{"formula": "C22H16O", "sg": "P-1, #2", "xc": "an ML model of an optimally tuned hybrid with spin-orbit coupling", "estimated band gap Eg [eV]": 4.2}
{"formula": "Sr2PbTi3O9", "sg": "Pnma, #62", "xc": "ML-HSE06", "estimated band gap Eg [eV]": 3.2}